Estimates for ideal, clean interfaces

At the ML-r2SCAN+rVV10 level, the antifluorite dirhodium phosphide (100)/cubic LaRu2(111) interface shows a work of separation W_sep of 3.5 J/m².
At the ML-r2SCAN+rVV10 level, the fcc silver(100)/hexagonal LiPd(10-11) interface shows a work of separation W_sep of 2.08 J/m².